# Output of a DFT surrogate

At the ML-r2SCAN level, the (3 1 1) facet of Te3Pt4Se2 [Fd-3m] shows a surface energy of 0.53 J/m².
At the ML-r2SCAN level, the (1 1 -3) facet of Sc4Hg3AgO8 [P2/m] shows a surface energy of 0.74 J/m².
According to ML-r2SCAN+rVV10, the (3 3 -1) facet of Rb4As2S5 [Cc] has a surface energy of 0.29 J/m².
According to ML-r2SCAN, the (0 1 0) facet of ZnAg2SiTeS3 [Cm] has a surface energy of 0.38 J/m².
At the ML-r2SCAN level, the (1 3 1) facet of LaMg2F7 [P-1] shows a surface energy of 0.60 J/m².
At the ML-r2SCAN level, the (1 0 0) facet of Mn9Li3O16 [C2] shows a surface energy of 0.88 J/m².
At the ML-r2SCAN level, the (211) surface of YErP5Pd3 [Pm-3n] shows a surface energy of 0.81 J/m².
According to ML-r2SCAN, the (001) surface of NbGa [Pmma] has a surface energy of 1.52 J/m².
At the ML-r2SCAN level, the (11-20) facet of In7AlMg13Se7 [R3] shows a surface energy of 0.48 J/m².
According to ML-r2SCAN+rVV10, the (0 1 0) facet of Sn2Cd2SbP3 [C2] has a surface energy of 0.72 J/m².
At the ML-r2SCAN+rVV10 level, the (1 0 0) facet of CaH2 (calcium hydride) [Ama2] shows a surface energy of 0.68 J/m².
At the ML-r2SCAN level, the (2 0 1) facet of NbHf2Ge2 [P4/mbm] shows a surface energy of 2.02 J/m².
According to ML-PBEsol, the (0 1 2) facet of AgRhBa3 [P2_1/m] has a surface energy of 0.39 J/m².
According to ML-r2SCAN, the (11-20) facet of WGa3N5 [R3m] has a surface energy of 1.56 J/m².
According to ML-r2SCAN, the (1 0 0) facet of CdLi2P4O12 [Pnma] has a surface energy of 0.53 J/m².
At the ML-r2SCAN+rVV10 level, the (01-15) facet of AgLaSe2 [R-3m] shows a surface energy of 0.48 J/m².